Approximate values from a learned model (not first-principles results)

ML-HSE run on Li2MgSiTe4 [I-42m], (001) surface, from the bulk band edges finished: ionisation energy = 5.06 eV
ML-HSE run on tetragonal CrMnMg30O32(001) surface [P4/mmm], from the bulk band edges finished: ionisation energy = 3.65 eV
ML-r2SCAN+rVV10 run on orthorhombic ZnCs2S2(010) surface [Ibam], from the bulk band edges finished: ionisation energy = 3.43 eV
ML-r²SCAN run on Na2SnTeO6 [Pbcn], (021) surface, from the bulk band edges finished: ionisation energy = 6.87 eV